Surrogate-model predictions

| formula | space group | system | functional | result |
|---|---|---|---|---|
| rutile SnO2 | - | hafnium–antimony defect pair (Hf_Sn–Sb_Sn) | ML-HSE | binding energy of the complex (Hf_Sn^{×} + Sb_Sn^{•} ⇌ (Hf_Sn–Sb_Sn)^{•}, isolated defects minus complex) 0.07 eV |
| theta-Al2O3 | - | tin–potassium defect pair (Sn_Al–K_i) | ML-HSE | binding energy of the complex (Sn_Al′ + K_i^{•} ⇌ (Sn_Al–K_i)^{×}, isolated defects minus complex) 0.96 eV |
| rutile GeO2 | P42/mnm | Sb on Ge's site next to Zr on Ge's site | surrogate HSE | binding energy of the complex (Sb_Ge^{•} + Zr_Ge^{×} ⇌ (Sb_Ge–Zr_Ge)^{•}, isolated defects minus complex) 0.05 eV |
| sinoite (Si2N2O) | - | molybdenum–nitrogen defect pair (Mo_Si–N_O) | ML-predicted HSE | binding energy of the complex (Mo_Si′′ + N_O′ ⇌ (Mo_Si–N_O)′′′, isolated defects minus complex) -1.07 eV |
| GaP | - | indium–chlorine defect pair (In_Ga–Cl_i) | surrogate HSE | binding energy of the complex (In_Ga^{×} + Cl_i^{×} ⇌ (In_Ga–Cl_i)^{×}, isolated defects minus complex) 0.13 eV |
| A-type La2O3 | - | nitrogen–zinc defect pair (N_O–Zn_La) | estimated HSE | binding energy of the complex (N_O^{•••••} + Zn_La^{•} ⇌ (N_O–Zn_La)^{••••••}, isolated defects minus complex) 2.44 eV |
| Si | - | silver–fluorine defect pair (Ag_Si–F_i) | ML-estimated HSE | binding energy of the complex (Ag_Si^{×} + F_i′ ⇌ (Ag_Si–F_i)′, isolated defects minus complex) 1.09 eV |
| 4H-SiC | - | boron–tin defect pair (B_Si–Sn_Si) | estimated HSE | binding energy of the complex (neutral defects, isolated defects minus complex) 0.24 eV |
| monoclinic Ga2O3 | - | carbon–sodium defect pair (C_O–Na_Ga) | estimated HSE | binding energy of the complex (C_O^{•} + Na_Ga′′ ⇌ (C_O–Na_Ga)′, isolated defects minus complex) 1.37 eV |
| bixbyite In2O3 | Ia-3, no. 206 | hydrogen–sodium defect pair (H_i–Na_i) | ML-estimated HSE | binding energy of the complex (Fermi level at the conduction band minimum, isolated defects minus complex) -0.21 eV |
| HfZrO4 | Pc, no. 7 | lithium–selenium defect pair (Li_Hf–Se_O), compositionally ordered alloy | estimated HSE | binding energy of the complex (Fermi level at the host's own trapped hole's level, isolated defects minus complex) 2.63 eV |
| zinc-blende GaAs | F-43m | Al on Ga's site next to F on As's site | ML-estimated HSE | binding energy of the complex (Al_Ga^{×} + F_As′′ ⇌ (Al_Ga–F_As)′′, isolated defects minus complex) 0.61 eV |
| β-Si3N4 | - | lithium–titanium defect pair (Li_Si–Ti_Si) | surrogate HSE | binding energy of the complex (neutral defects, isolated defects minus complex) 0.45 eV |
| InGaZnO4 | P2/m, no. 10 | germanium–cobalt defect pair (Ge_In–Co_i), compositionally ordered alloy | ML-estimated HSE | binding energy of the complex (Ge_In^{•} + Co_i^{•} ⇌ (Ge_In–Co_i)^{••}, isolated defects minus complex) -0.24 eV |
| MgO | - | interstitial manganese paired with interstitial vanadium | ML-estimated HSE | binding energy of the complex (Mn_i^{•••} + vanadium_i^{•••} ⇌ (Mn_i–vanadium_i)^{••••••}, isolated defects minus complex) -2.44 eV |
| Ge | - | tin–sodium defect pair (Sn_Ge–Na_i) | ML-estimated HSE | binding energy of the complex (Sn_Ge^{×} + Na_i^{•} ⇌ (Sn_Ge–Na_i)^{•}, isolated defects minus complex) 0.04 eV |